# Estimates from a network trained on simulations for known or invented materials (not calculations)

Task: estimate the ML-r2SCAN meta-GGA result for rhombohedral CCa2N2O2TiY2 (R3m, rhombohedral).
Answer: shear modulus μ 101 GPa

Q: What does ML-r2SCAN meta-GGA give for cubic Na4O4SeTe (P213, cubic)?
A: The shear modulus μ is 17.3 GPa.